{"formula": "K3OAt", "sg": "Pm-3m", "case": "point defect Cl_O", "xc": "ML-r2SCAN+rVV10 with HSE06 band edges", "remark": "further charges may be stable", "transition level above valence band (+1/0) [eV]": 2.05}
{"formula": "Sn5Ga8O22", "sg": "P6_3/m", "case": "point defect Va_O", "xc": "ML-DD-RSH-CAM", "remark": "further charges may be stable", "transition level above valence band (+1/0) [eV]": 4.14}
{"formula": "Zn7P10", "sg": "Fdd2", "case": "point defect O_P", "xc": "ML-hybrid DFT (HSE06)", "remark": "further charges may be stable", "transition level above valence band (+1/0) [eV]": 1.64}
{"formula": "MgZnTeSe", "sg": "R3m", "case": "W on Mg's site", "xc": "ML-r2SCAN+rVV10 with HSE06 band edges", "remark": "further charges may be stable", "transition level above valence band (+1/0) [eV]": 1.10}